Surrogate-model predictions

compound & theory & remark & result \\
\hline
La(111) in contact with Mo-terminated A15-type Mo$_{3}$Si(001) & ML-predicted r2SCAN+rVV10 & this method has passed no lab check, and failed one on pairs that react & reversible work per unit area to separate the interface into two free surfaces 3 J m⁻² \\
La$_{10}$Si$_{8}$O$_{3}$(10-10) on a Mo$_{2}$GaC(0001) substrate & ML-predicted r2SCAN+rVV10 & - & work per unit area to separate the interface into two free surfaces 3.4 J m⁻² \\
YNi$_{2}$(100) on an Al(111) substrate & ML-predicted r2SCAN+rVV10 & - & work per unit area to separate the interface into two free surfaces 3.4 J m⁻² \\
Ti(10-10) on a Rh(111) substrate & ML-predicted r2SCAN+rVV10 & - & work per unit area to separate the interface into two free surfaces 5.9 J m⁻² \\
SrCeN$_{2}$(10-14) on an Y$_{2}$Ti$_{2}$O$_{7}$(100) substrate & ML-predicted r2SCAN+rVV10 & - & work per unit area to separate the interface into two free surfaces 1.3 J m⁻² \\
Al(001) in contact with Ti-terminated 312 MAX-type Ti$_{3}$AlC$_{2}$(0001) & ML-predicted r2SCAN+rVV10 & this method has passed no lab check, and failed one on pairs that react & reversible work per unit area to separate the interface into two free surfaces 4 J m⁻² \\
PrHg(110) on a RuSb$_{2}$(110) substrate & ML-predicted r2SCAN+rVV10 & this method failed a lab check: work of separation & work per unit area to separate the interface into two free surfaces 1.8 J m⁻² \\
Pt$_{2}$Si(100) on a ZnIn$_{2}$Te$_{4}$(100) substrate & ML-predicted r2SCAN+rVV10 & this method failed a lab check: work of separation & work per unit area to separate the interface into two free surfaces 1.2 J m⁻² \\
Li$_{2}$O(111) on a BP(111)A substrate & ML-predicted r2SCAN+rVV10 & - & work per unit area to separate the interface into two free surfaces 1.7 J m⁻² \\
MgCu$_{2}$(111) on a wurtzite CuI(0001)B substrate & ML-predicted r2SCAN+rVV10 & this method failed a lab check: work of separation & work per unit area to separate the interface into two free surfaces 0.9 J m⁻² \\
P63/mmc Pt2Si3(0001) on I4/mmm Dy2O2Te(101) & ML-predicted r2SCAN+rVV10 & this method failed a lab check: work of separation & work per unit area to separate the interface into two free surfaces 1.7 J m⁻² \\
P4/nmm BiOI(001) on P42/nmc HfO2(001) & ML-predicted r2SCAN+rVV10 & - & work per unit area to separate the interface into two free surfaces 0.2 J m⁻² \\
P6422 TaSi2(0001) on P6/mmm TiB2(0001) & ML-predicted r2SCAN+rVV10 & - & work per unit area to separate the interface into two free surfaces 5.5 J m⁻² \\
Ni$_{3}$Ge(110) on a TiSi$_{2}$(111) [Fddd] substrate & ML-predicted r2SCAN+rVV10 & - & work per unit area to separate the interface into two free surfaces 4.1 J m⁻² \\
Ni$_{3}$P(101) on a Zr(0001) substrate & ML-predicted r2SCAN+rVV10 & - & work per unit area to separate the interface into two free surfaces 4.3 J m⁻² \\
Ti$_{5}$Te$_{4}$(110) on a TiB$_{2}$(10-11) substrate & ML-predicted r2SCAN+rVV10 & - & work per unit area to separate the interface into two free surfaces 1.6 J m⁻² \\